BaHo<sub>4</sub>Si<sub>5</sub>O<sub>17</sub> [P2<sub>1</sub>/m, No. 11] by ML-DFT-HSE06 (remark: 4f levels left out) → predicted least direct gap 6.72 eV